Machine-learning estimates, not calculations

[ML-estimated HSE06] alpha-germanium, W_Ge–Mn_i pair: association energy (energy released on pairing) for (W_Ge–Mn_i)• from W_Ge× + Mn_i• = 0.87 eV
[ML-estimated HSE06] α-quartz GeO2 in P3121, F on O's site next to interstitial Co: association energy (energy released on pairing) for (F_O–Co_i)•• from F_O• + Co_i• = -0.56 eV
[ML-HSE06] zinc-blende indium(III) phosphide, Nb_In–Zn_In pair: association energy (energy released on pairing) for neutral pair from neutral constituents = 1.34 eV
[estimated HSE06] monoclinic hafnia, Li_Hf–Ni_i pair: association energy (energy released on pairing) for (Li_Hf–Ni_i)′′′ from Li_Hf′′′ + Ni_i× = 1.22 eV
[ML-estimated HSE06] 2H-molybdenum disulphide in P63/mmc, Te_S–Y_Mo pair: association energy (energy released on pairing) for (Te_S–Y_Mo)′ from Te_S× + Y_Mo′ = 0.09 eV
[ML-estimated HSE06] rhombohedral LAO, K_Al–Sr_Al pair: association energy (energy released on pairing) for neutral pair from neutral constituents = 0.77 eV
[ML-predicted HSE06] theta-aluminum oxide, Ge_Al–Hf_Al pair: association energy (energy released on pairing) for (Ge_Al–Hf_Al)′ from Ge_Al′ + Hf_Al× = 0.91 eV
[ML-estimated HSE06] zinc-blende ZnTe, Cd_Zn–Ni_i pair: association energy (energy released on pairing) for neutral pair from neutral constituents = 0.15 eV
[surrogate HSE06] ZB gallium(III) arsenide, Fe_Ga–Se_As pair: association energy (energy released on pairing) for neutral pair from neutral constituents = 1.47 eV
[ML-predicted HSE06] wurtzite gallium(III) nitride in P63mc, Al_Ga–Co_i pair: association energy (energy released on pairing) for (Al_Ga–Co_i)••• from Al_Ga× + Co_i••• = -0.05 eV
[surrogate HSE06] quartz (silicon dioxide) in P3221, C_Si–K_Si pair: association energy (energy released on pairing) for (C_Si–K_Si)•• from C_Si• + K_Si• = 1.55 eV
[ML-predicted HSE06] cubic cadmium telluride, Ag_Cd–F_Te pair: association energy (energy released on pairing) for Fermi level at the valence band maximum = 0.46 eV
[ML-estimated HSE06] bixbyite indium(III) oxide, S_O–N_i pair: association energy (energy released on pairing) for Fermi level at the conduction band minimum = 0.22 eV
[ML-predicted HSE06] wurtzite ZnO in P63mc, Be on Zn's site next to F on O's site: association energy (energy released on pairing) for Fermi level at the conduction band minimum = 0.21 eV
[estimated HSE06] cubic yttria in Ia-3, F_O–Ta_Y pair: association energy (energy released on pairing) for (F_O–Ta_Y)× from F_O× + Ta_Y× = 0.48 eV
[ML-estimated HSE06] ordered Hf0.5Zr0.5O2 in Pc, La_Zr–Cr_i pair, an ordered alloy: association energy (energy released on pairing) for (La_Zr–Cr_i)′′′ from La_Zr′ + Cr_i′′ = 0.1 eV
[ML-estimated HSE06] beta-silicon nitride in P63/m, Sn_Si–H_i pair: association energy (energy released on pairing) for Fermi level at the conduction band minimum = -0.71 eV
[ML-HSE06] diamond cubic silicon, Pd_Si–Sb_Si pair: association energy (energy released on pairing) for neutral pair from neutral constituents = 0.85 eV
[surrogate HSE06] zircon (ZrSiO4), Ca_Zr–Nb_Zr pair: association energy (energy released on pairing) for (Ca_Zr–Nb_Zr)′ from Ca_Zr′′ + Nb_Zr• = 0.75 eV
[ML-predicted HSE06] hexagonal lanthana, B_La–C_La pair: association energy (energy released on pairing) for (B_La–C_La)′′′ from B_La× + C_La′′′ = 0.95 eV
[ML-HSE06] MgO in Fm-3m, Be on Mg's site next to P on O's site: association energy (energy released on pairing) for neutral pair from neutral constituents = 1.35 eV
[ML-estimated HSE06] m-zirconium dioxide, Ge_Zr–Na_i pair: association energy (energy released on pairing) for (Ge_Zr–Na_i)′ from Ge_Zr′′ + Na_i• = 0.82 eV
[ML-predicted HSE06] wurtzite aluminum nitride in P63mc, W_Al–N_i pair: association energy (energy released on pairing) for Fermi level in the middle of the gap = 2.56 eV
[estimated HSE06] alpha-stannous oxide in P4/nmm, F_O–Be_i pair: association energy (energy released on pairing) for (F_O–Be_i)• from F_O• + Be_i•• + 2 e⁻ = -0.27 eV
[surrogate HSE06] cubic zinc sulphide, W_Zn–F_i pair: association energy (energy released on pairing) for (W_Zn–F_i)• from W_Zn•• + F_i′ = 1.17 eV
[ML-HSE06] zinc-blende aluminum arsenide in F-43m, V_Al–V_Al pair: association energy (energy released on pairing) for (V_Al–V_Al)′′′′ from V_Al′′ + V_Al′′ = -0.63 eV
[ML-HSE06] cubic ceria, Fe substituting for Ce next to Cl at an interstitial site: association energy (energy released on pairing) for (Fe_Ce–Cl_i)′′′ from Fe_Ce′′ + Cl_i′ = 0.98 eV
[ML-predicted HSE06] Cu2O in Pn-3m, Nb on Cu's site next to a vacancy of Cu: association energy (energy released on pairing) for (Nb_Cu–V_Cu)• from Nb_Cu•• + V_Cu′ = 1.48 eV
[ML-predicted HSE06] 4H-silicon carbide, B_C–N_Si pair: association energy (energy released on pairing) for (B_C–N_Si)• from B_C× + N_Si• = 1.67 eV
[ML-HSE06] C in Fd-3m, S on C's site next to interstitial F: association energy (energy released on pairing) for Fermi level at the valence band maximum = 2.75 eV
[ML-HSE06] beta-gallium(III) oxide, Ta_Ga–Ti_Ga pair: association energy (energy released on pairing) for (Ta_Ga–Ti_Ga)•• from Ta_Ga• + Ti_Ga• = -0.11 eV